Machine-learning estimates, not calculations

ML-predicted HSE06 run on α-Al2O3, copper interstitial beside a Hf_Al substitution finished: binding energy of the +2 complex = -0.07 eV
ML-predicted HSE06 run on baddeleyite (ZrO2), Ca substituting for Zr immediately neighbouring P occupying one Zr site (remark: shallow levels aren't counted) finished: -1/-3 level, VBM-referenced = 4.51 eV
estimated HSE06 run on 4H-SiC, Pt-on-Si substitution paired with one Sc atom in place of a host Si atom at nearest-neighbour distance finished: binding energy when E_F lies at the valence band's top = 0.56 eV
ML-predicted HSE06 run on α-GaN, Zn_Ga-O_i complex (remark: shallow levels aren't counted) finished: 0/-1 thermodynamic level below the CBM = 1.94 eV
ML-estimated DFT (r2SCAN) run on monoclinic hafnium(IV) oxide, interstitial vanadium diffusion, charge state +2 finished: migration barrier = 2.89 eV
surrogate r2SCAN run on silicon, interstitial Sb atoms in the -1 charge state finished: hopping barrier for long-range diffusion = 0.84 eV